formula  space group  case  method  remark  result
PdSe2O5  C2/c  -  ML-r2SCAN and r2SCAN+rVV10  -  static dielectric constant ε0 7.0
Cr3Ca–ZrO2 interface, with 2 interfacial O atoms per nm²  -  -  ML-r2SCAN  a learned potential made the glass  ideal work of separation with unrelaxed surfaces 3.38 J/m²
mercuric iodide (HgI2)  P-3m1  (0001) slab  ML-r2SCAN+rVV10  -  ionization potential 6.40 eV
NbSc24Y7O48  R-3  single Nb ↔ Y site swap, charge: 0  ML-r2SCAN  -  ΔE for site exchange of a nearby atom pair 0.72 eV